# Neural-network predictions (not first-principles results)

formula  space group  method  result
tetragonal Ag<sub>2</sub>Rh<sub>5</sub>Ta  I4/mmm  ML-r²SCAN  highest plasma frequency 4.61 eV
tetragonal NiCsF<sub>4</sub>  I4/mcm  ML-r²SCAN  hydrostatic bulk modulus 38 GPa
Hf2RhIrAs2  Pm  ML-r2SCAN shifted to the HSE06 gap  onset of direct absorption at 10 per μm 1.94 eV
tetragonal GaIn<sub>2</sub>AlHfLaGe<sub>2</sub>  P4/mmm  ML-r²SCAN  resistivity times mean free path 14.4 ×10⁻¹⁶ Ω m²